Estimates for ideal, clean interfaces

CsCl-type HoRh (110)/cubic Ni3Ge (111) junction by ML-estimated r2SCAN+rVV10 => work of separation (WoS) 3.18 J/m^2
hexagonal BaAgP (10-10)/orthorhombic Te2SO7 (010) junction by ML-estimated r2SCAN+rVV10 => work of separation (WoS) 0.76 J/m^2
P-3m1 PtSe2(0001) on Fm-3m Rb2PbCl6(111) by ML-estimated r2SCAN+rVV10 (remark: this method failed a lab check: work of separation) => work of separation (WoS) 0.31 J/m^2
cubic BaNbO3 (100)/cubic Ge (111) junction by ML-estimated r2SCAN+rVV10 (remark: this method failed a lab check: work of separation) => work of separation (WoS) 1.48 J/m^2
orthorhombic Ti6Ge5 (110)/ζ-Fe2N-type W2C (010) junction by ML-estimated r2SCAN+rVV10 => work of separation (WoS) 4.46 J/m^2
hexagonal Hf5Ge3 (0001)/face-centered cubic Pd (110) junction by ML-estimated r2SCAN+rVV10 => work of separation (WoS) 5.49 J/m^2
cubic NaCl (110)/rhombohedral AgInO2 (01-12) junction by ML-estimated r2SCAN+rVV10 => work of separation (WoS) 0.59 J/m^2
Li(110) on TiC(001) (rock salt structure) by ML-estimated r2SCAN+rVV10 (remark: this method has passed no lab check, and failed one on pairs that react) => interfacial cleavage energy 1.78 J/m^2
Fm-3m Cu(111) on Fm-3m Cs2GeF6(111) by ML-estimated r2SCAN+rVV10 (remark: this method failed a lab check: work of separation) => work of separation (WoS) 0.22 J/m^2
P4/mmm NbIr(101) on P42/mnm MgH2(110) by ML-estimated r2SCAN+rVV10 (remark: this method failed a lab check: work of separation) => work of separation (WoS) 2.33 J/m^2
cubic YH2 (111)/cubic LaRu2 (111) junction by ML-estimated r2SCAN+rVV10 => work of separation (WoS) 1.52 J/m^2
hexagonal MoP (10-10)/orthorhombic Sr2Si (010) junction by ML-estimated r2SCAN+rVV10 (remark: this method failed a lab check: work of separation) => work of separation (WoS) 2.06 J/m^2
rhombohedral RbDyO2 (10-14)/orthorhombic Ca2Si (011) junction by ML-estimated r2SCAN+rVV10 => work of separation (WoS) 1.02 J/m^2
hexagonal Cd (0001)/orthorhombic Ag2SeO4 (001) junction by ML-estimated r2SCAN+rVV10 (remark: this method failed a lab check: work of separation) => work of separation (WoS) 0.86 J/m^2
tetragonal InBi (102)/β-Ta2N (10-10) junction by ML-estimated r2SCAN+rVV10 => work of separation (WoS) 2.04 J/m^2
trigonal Cs2PtC2 (11-20)/rhombohedral Al2O3 (01-12) junction by ML-estimated r2SCAN+rVV10 => work of separation (WoS) 0.83 J/m^2
t-ZrO2 (101)/tetragonal SrMoO4 (101) junction by ML-estimated r2SCAN+rVV10 => work of separation (WoS) 0.82 J/m^2
body-centered cubic W (100)/rhombohedral BiI3 (0001) junction by ML-estimated r2SCAN+rVV10 (remark: this method failed a lab check: work of separation) => work of separation (WoS) 1.43 J/m^2
D8m W5Si3 (110)/cubic RuSi (110) junction by ML-estimated r2SCAN+rVV10 (remark: this method failed a lab check: work of separation) => work of separation (WoS) 4.95 J/m^2
Ba (110)/Ti-terminated 211 MAX-type Ti2SC (0001) by ML-estimated r2SCAN+rVV10 (remark: this method has passed no lab check, and failed one on pairs that react) => interfacial cleavage energy 1.68 J/m^2
NaCl-type NaI (100)/cubic LuNiSb (100) junction by ML-estimated r2SCAN+rVV10 => work of separation (WoS) 0.95 J/m^2
Pnma TiSi(110) on Cmcm HfGe2(010) by ML-estimated r2SCAN+rVV10 => work of separation (WoS) 2.53 J/m^2
cubic CoSi (110)/orthorhombic perovskite BaPbO3 (100) junction by ML-estimated r2SCAN+rVV10 (remark: this method failed a lab check: work of separation) => work of separation (WoS) 3.38 J/m^2
trigonal Ti2O (01-11)/β-Ta2N (11-2-1) junction by ML-estimated r2SCAN+rVV10 => work of separation (WoS) 4.62 J/m^2
cubic Ir3Ge7 (100)/cubic CdSe (100) junction by ML-estimated r2SCAN+rVV10 (remark: this method failed a lab check: work of separation) => work of separation (WoS) 1.1 J/m^2
NaCl-type TbAs (100)/monoclinic CoGe (001) junction by ML-estimated r2SCAN+rVV10 => work of separation (WoS) 2.15 J/m^2
tetragonal Ni3P (100)/NaCl-type NaI (100) junction by ML-estimated r2SCAN+rVV10 (remark: this method failed a lab check: work of separation) => work of separation (WoS) 0.88 J/m^2
Fm-3m Li2Te(110) on Immm RbO(011) by ML-estimated r2SCAN+rVV10 => work of separation (WoS) 0.28 J/m^2
tetragonal TiAlN2 (110) [rock salt (100)]/α-Ga (111) junction by ML-estimated r2SCAN+rVV10 => work of separation (WoS) 1.19 J/m^2
hexagonal TiB2 (0001)/pyrite-type PdSb2 (111) junction by ML-estimated r2SCAN+rVV10 => work of separation (WoS) 3.52 J/m^2
Tl (0001)/α-MoB-type MoB (112) by ML-estimated r2SCAN+rVV10 (remark: this method has passed no lab check, and failed one on pairs that react) => interfacial cleavage energy 1.63 J/m^2
cubic MgTe2 (110)/cubic AlP (110) junction by ML-estimated r2SCAN+rVV10 => work of separation (WoS) 0.73 J/m^2